Surrogate-model predictions

## wurtzite BeO, vacancy-assisted Cu on Be sites (with V_Be) [-3]
surrogate r2SCAN results
migration barrier: 1.8 eV